{"compound": "a-Ge₀.₆Ta₀.₄O₀.₈₈N₀.₈₈", "method": "ML-r2SCAN with HSE06's shift", "remark": "a learned potential made the glass; this method failed a lab check", "predicted Tauc gap [eV]": 3.25}
{"compound": "a-In₄₀Sn₁₉As₁₅Te₂₆", "method": "ML-r2SCAN with HSE06's shift", "remark": "a learned potential made the glass; this method failed a lab check", "predicted Tauc gap [eV]": 0.27}
{"compound": "a-Si₀.₇₆La₀.₂₄O₁.₇₄₂N₀.₀₉₂", "method": "ML-r2SCAN with HSE06's shift", "remark": "a learned potential made the glass; this method failed a lab check", "predicted Tauc gap [eV]": 6.06}
{"compound": "amorphous 45B₂O₃·33Ga₂O₃·22P₂O₅", "method": "ML-r2SCAN with HSE06's shift", "remark": "a learned potential made the glass; this method failed a lab check", "predicted Tauc gap [eV]": 5.82}
{"compound": "amorphous 50.5ZrO₂·41.9SiO₂·7.5La₂O₃", "method": "ML-r2SCAN with HSE06's shift", "remark": "a learned potential made the glass; this method failed a lab check", "predicted Tauc gap [eV]": 5.55}
{"compound": "amorphous P34Si32B22Al12 oxide", "method": "ML-r2SCAN with HSE06's shift", "remark": "a learned potential made the glass; this method failed a lab check", "predicted Tauc gap [eV]": 7.66}
{"compound": "amorphous B55Si27Zr18 oxide", "method": "ML-r2SCAN with HSE06's shift", "remark": "a learned potential made the glass; this method failed a lab check", "predicted Tauc gap [eV]": 6.01}
{"compound": "amorphous Ti23Te77", "method": "ML-r2SCAN with HSE06's shift", "remark": "a learned potential made the glass; this method failed a lab check", "predicted Tauc gap [eV]": 0.89}
{"compound": "amorphous Al66Zr14B12Ca8 oxide", "method": "ML-r2SCAN with HSE06's shift", "remark": "a learned potential made the glass; this method failed a lab check", "predicted Tauc gap [eV]": 5.68}
{"compound": "a-Hf₀.₇₈Si₀.₂₂O₁.₂₆₃N₀.₄₉₁", "method": "ML-r2SCAN with HSE06's shift", "remark": "a learned potential made the glass; this method failed a lab check", "predicted Tauc gap [eV]": 3.97}
{"compound": "amorphous 65.4La₂O₃·21.5Al₂O₃·13.1HfO₂", "method": "ML-r2SCAN with HSE06's shift", "remark": "a learned potential made the glass; this method failed a lab check", "predicted Tauc gap [eV]": 5.26}
{"compound": "amorphous Ir59Zr41 oxynitride with 33% N", "method": "ML-r2SCAN with HSE06's shift", "remark": "a learned potential made the glass; this method failed a lab check", "predicted Tauc gap [eV]": 3.01}
{"compound": "amorphous 45.2SiO₂·19B₂O₃·35.7ZrO₂", "method": "ML-r2SCAN with HSE06's shift", "remark": "a learned potential made the glass; this method failed a lab check", "predicted Tauc gap [eV]": 5.77}
{"compound": "amorphous In52Ba25Hf23 oxide", "method": "ML-r2SCAN with HSE06's shift", "remark": "a learned potential made the glass; this method failed a lab check", "predicted Tauc gap [eV]": 3.26}
{"compound": "amorphous 60.7Ta₂O₅·17.9Al₂O₃·21.4GeO₂", "method": "ML-r2SCAN with HSE06's shift", "remark": "a learned potential made the glass; this method failed a lab check", "predicted Tauc gap [eV]": 4.82}
{"compound": "amorphous 38.9Al₂O₃·38.1Bi₂O₃·23MgO", "method": "ML-r2SCAN with HSE06's shift", "remark": "a learned potential made the glass; this method failed a lab check", "predicted Tauc gap [eV]": 3.63}
{"compound": "amorphous Fe67Mg33 oxide", "method": "ML-r2SCAN with HSE06's shift", "remark": "a learned potential made the glass; this method failed a lab check", "predicted Tauc gap [eV]": 3.88}
{"compound": "amorphous Si66Y32Al2 oxynitride with 40% N", "method": "ML-r2SCAN with HSE06's shift", "remark": "a learned potential made the glass; this method failed a lab check", "predicted Tauc gap [eV]": 4.75}
{"compound": "amorphous 65.9SiO₂·13.6B₂O₃·11.4WO₃·9.1GeO₂", "method": "ML-r2SCAN with HSE06's shift", "remark": "a learned potential made the glass; this method failed a lab check", "predicted Tauc gap [eV]": 5.26}
{"compound": "amorphous 42.6HfO₂·38.3SiO₂·12.8TiO₂·6.4Al₂O₃", "method": "ML-r2SCAN with HSE06's shift", "remark": "a learned potential made the glass; this method failed a lab check", "predicted Tauc gap [eV]": 4.46}
{"compound": "amorphous 72P₂O₅·19La₂O₃·9Na₂O", "method": "ML-r2SCAN with HSE06's shift", "remark": "a learned potential made the glass; this method failed a lab check", "predicted Tauc gap [eV]": 6.94}
{"compound": "a-Zr₈Si₇Te₂₀Se₆₅", "method": "ML-r2SCAN with HSE06's shift", "remark": "a learned potential made the glass; this method failed a lab check", "predicted Tauc gap [eV]": 1.12}
{"compound": "amorphous Hf66Te20Y9Zr5 oxide", "method": "ML-r2SCAN with HSE06's shift", "remark": "a learned potential made the glass; this method failed a lab check", "predicted Tauc gap [eV]": 4.27}
{"compound": "amorphous Ga46As19Se35", "method": "ML-r2SCAN with HSE06's shift", "remark": "a learned potential made the glass; this method failed a lab check", "predicted Tauc gap [eV]": 1.32}
{"compound": "amorphous 38BaO·36SiO₂·26ZnO", "method": "ML-r2SCAN with HSE06's shift", "remark": "a learned potential made the glass; this method failed a lab check", "predicted Tauc gap [eV]": 4.52}
{"compound": "a-Al₀.₆₁Si₀.₂₂Hf₀.₁₇O₀.₆₇₈N₀.₆₇₈", "method": "ML-r2SCAN with HSE06's shift", "remark": "a learned potential made the glass; this method failed a lab check", "predicted Tauc gap [eV]": 4.21}
{"compound": "a-Ag₆Si₁₅B₂₁Se₅₈", "method": "ML-r2SCAN with HSE06's shift", "remark": "a learned potential made the glass; this method failed a lab check", "predicted Tauc gap [eV]": 2.27}
{"compound": "amorphous 88.7In₂O₃·7.5SnO₂·3.8WO₃", "method": "ML-r2SCAN with HSE06's shift", "remark": "a learned potential made the glass; this method failed a lab check", "predicted Tauc gap [eV]": 2.12}
{"compound": "amorphous Hf73Y27 oxynitride with 5% N", "method": "ML-r2SCAN with HSE06's shift", "remark": "a learned potential made the glass; this method failed a lab check", "predicted Tauc gap [eV]": 4.63}
{"compound": "amorphous Si92Ca8 oxynitride with 90% N", "method": "ML-r2SCAN with HSE06's shift", "remark": "a learned potential made the glass; this method failed a lab check", "predicted Tauc gap [eV]": 4.58}
{"compound": "amorphous Ni50Zr50 oxide", "method": "ML-r2SCAN with HSE06's shift", "remark": "a learned potential made the glass; this method failed a lab check", "predicted Tauc gap [eV]": 4.61}
{"compound": "amorphous Ge27P17Si7Te49", "method": "ML-r2SCAN with HSE06's shift", "remark": "a learned potential made the glass; this method failed a lab check", "predicted Tauc gap [eV]": 0.53}